Surrogate-model predictions

Within surrogate r2SCAN+rVV10, Pnnm RuSb2(010) on R-3m CdCl2(0001) is found to have a work of separation of 0.25 J/m².
SrGa<sub>4</sub>O<sub>7</sub> (001)/RuSi (110) was studied in surrogate r2SCAN+rVV10, where its work of separation equals 1.54 J/m².
Within surrogate r2SCAN+rVV10, P4/mbm YB4(001) on Fm-3m ZrN(100) is found to have a work of separation of 2.51 J/m².
Nb<sub>3</sub>Ge (100)/SiC (110) (F-43m) was studied in surrogate r2SCAN+rVV10 (remark: this method failed a lab check: work of separation), where its work of separation equals 3.65 J/m².